Machine-learning estimates (not calculations)

With ML-r2SCAN+rVV10 with HSE06 band edges, we obtain for tetragonal BAsO4(100) covered by orthorhombic Pd2B(101) (remark: this method failed a lab check) a barrier height Φ_Bp of 5.75 eV.
Calculations on orthorhombic SrCaSi(001) covered by hexagonal Co(0001) with ML-r2SCAN+rVV10 with HSE06 band edges (remark: this method failed a lab check) yield a barrier height Φ_Bp of 0.42 eV.
Calculations on rhombohedral Sr2NI(10-14) covered by trigonal Sb2Te(0001) with ML-r2SCAN+rVV10 with HSE06 band edges (remark: this method failed a lab check) yield a barrier height Φ_Bp of 0.79 eV.
With ML-r2SCAN+rVV10 with HSE06 band edges, we obtain for rhombohedral LiTaO3(11-20) covered by fcc Pt(100) (remark: this method failed a lab check) a barrier height Φ_Bp of 3.40 eV.
With ML-r2SCAN+rVV10 with HSE06 band edges, we obtain for rhombohedral Sb2Te2Se(0001) covered by C15 ScNi2(111) (remark: this method failed a lab check) a barrier height Φ_Bp of 0.30 eV.
With ML-r2SCAN+rVV10 with HSE06 band edges, we obtain for rhombohedral BaSnF6(11-20) covered by tetragonal Sn(100) (remark: this method failed a lab check) a barrier height Φ_Bp of 6.84 eV.
With ML-r2SCAN+rVV10 with HSE06 band edges, we obtain for tetragonal InGaAs2(001) [zincblende (100)] covered by rhombohedral SrSn2As2(0001) (remark: this method failed a lab check) a barrier height Φ_Bp of 0.31 eV.
Calculations on rock-salt CdO(100) covered by cubic CoAl(110) with ML-r2SCAN+rVV10 with HSE06 band edges (remark: this method failed a lab check) yield a barrier height Φ_Bp of 2.08 eV.
With ML-r2SCAN+rVV10 with HSE06 band edges, we obtain for monoclinic ZrO2(11-1) covered by hexagonal LaCu2(10-11), coincidence cell 3 (remark: this method failed a lab check) a barrier height Φ_Bp of 4.41 eV.
Calculations on Pnma Ni3B(001) on Pnma CaTiO3(010), fit 4 with ML-r2SCAN+rVV10 with HSE06 band edges (remark: this method failed a lab check) yield a barrier height Φ_Bp of 3.16 eV.
With ML-r2SCAN+rVV10 with HSE06 band edges, we obtain for Fm-3m Pt(100) on P41212 TeO2(101) (remark: this method failed a lab check) a barrier height Φ_Bp of 2.01 eV.
With ML-r2SCAN+rVV10 with HSE06 band edges, we obtain for orthorhombic SrCaSn(001) covered by fcc Cu(110) (remark: this method failed a lab check) a barrier height Φ_Bp of 0.15 eV.
Calculations on P6/mmm MgB2(10-10) on P63mc CdS(10-10), fit 2 with ML-r2SCAN+rVV10 with HSE06 band edges (remark: this method failed a lab check) yield a barrier height Φ_Bp of 2.08 eV.
With ML-r2SCAN+rVV10 with HSE06 band edges, we obtain for trigonal Ge2As2Te5(0001) covered by fcc Ag(111) (remark: this method failed a lab check) a barrier height Φ_Bp of 0.49 eV.
With ML-r2SCAN+rVV10 with HSE06 band edges, we obtain for orthorhombic RuGa2(001) covered by orthorhombic ScGe2(010) (remark: this method failed a lab check) a barrier height Φ_Bp of -0.17 eV.
With ML-r2SCAN+rVV10 with HSE06 band edges, we obtain for zinc-blende AlSb(110) covered by monoclinic Sr2Ru3O10(110) (remark: this method failed a lab check) a barrier height Φ_Bp of 0.43 eV.